Surrogate-model predictions

* PdSb₂(110)/Ti₅Si₃(101̄0): ML-estimated r²SCAN+rVV10 interface separation energy 3.2 J/m2
* Cu(111) on top of In₂O₃(110) (bixbyite structure): ML-estimated r²SCAN+rVV10 (remark: this method failed a lab check: a work of adhesion's change between two substrates) work of interfacial separation per unit area 1.68 J/m2
* Ag(100)/TiSi₂(001) [Cmcm]: ML-estimated r²SCAN+rVV10 interface separation energy 2.06 J/m2
* LaPb₃(110)/rhombohedral Al₂O₃(011̄2): ML-estimated r²SCAN+rVV10 (remark: this method failed a lab check: work of separation) interface separation energy 0.87 J/m2